Q: What does ML-r2SCAN+rVV10 give for ordered Mg₀.₂Zn₀.₈Se (space group R3̄)?
A: The in-plane (ab) hole effective mass is 0.8 m_e.